Estimates for ideal, clean interfaces

monoclinic germanium disulfide (001)/orthorhombic calcium chloride (100) by ML-estimated r2SCAN+rVV10 → work of separation 0.15 J/m²
Cmcm ZrTe5(021) on Pmmn Ag3Sn(100) by ML-estimated r2SCAN+rVV10 → work of separation 0.65 J/m²